Estimated by a model fitted to DFT

formula & theory & work per unit area to separate the interface into two free surfaces [J m-2] \\
\hline
cubic PrN(100) with a kesterite Cu₂ZnSnS₄(100) overlayer & ML-r2SCAN+rVV10 & 0.93 \\
I4/mcm Nb5Si3(100) on Fm-3m Ni(100) & ML-r2SCAN+rVV10 & 4.9 \\